Estimates for ideal, clean interfaces

compound & method & remark & result \\
\hline
B-terminated TaB$_2$(0001)/Y(0001) interface & surrogate r²SCAN+rVV10 & this method has passed no lab check, and failed one on pairs that react & work of separation (WoS) 4.33 J m-2 \\
P42/mnm NiF2(101) on Pnnm FeSe2(101) & surrogate r²SCAN+rVV10 & - & work of interfacial separation 0.38 J m-2 \\
CaCO$_3$(10$\bar{1}$4)/Li(110) interface & surrogate r²SCAN+rVV10 & this method failed a lab check: a work of adhesion's change between two substrates & work of separation (WoS) 0.73 J m-2 \\
Ti(10$\bar{1}$1)/Sr$_2$SnS$_4$(100) interface & surrogate r²SCAN+rVV10 & this method failed a lab check: work of separation & work of interfacial separation 2.3 J m-2 \\
CsCl(110)/KSmS$_2$(10$\bar{1}$4) interface & surrogate r²SCAN+rVV10 & - & work of interfacial separation 0.4 J m-2 \\
NbC(100)/SnF$_3$(100) interface & surrogate r²SCAN+rVV10 & this method failed a lab check: work of separation & work of interfacial separation 0.82 J m-2 \\
CoPt(101)/cubic CdS(110) interface & surrogate r²SCAN+rVV10 & this method failed a lab check: work of separation & work of interfacial separation 1.3 J m-2 \\
Cmcm ScGe2(010) on Pnma TiSi(001) & surrogate r²SCAN+rVV10 & - & work of interfacial separation 2.43 J m-2 \\
PrMg(100)/MnSb(10$\bar{1}$0) interface & surrogate r²SCAN+rVV10 & - & work of interfacial separation 2.14 J m-2 \\
Ti$_6$O(10$\bar{1}$0)/Cu(100) interface & surrogate r²SCAN+rVV10 & - & work of interfacial separation 3.6 J m-2 \\
P63/mcm Zr5Si3(10-10) on Fd-3m La2Hf2O7(110) & surrogate r²SCAN+rVV10 & this method failed a lab check: work of separation & work of interfacial separation 1.36 J m-2 \\
Fm-3m TbAs(100) on Pm-3m ScPt3(110) & surrogate r²SCAN+rVV10 & - & work of interfacial separation 2.75 J m-2 \\